Calculated results with some random noise added

monoclinic HfO2 in P21/c, Mg_Hf-Cu_i complex by approximate HSE06 -> 0/-1 level, VBM-referenced 3.19 eV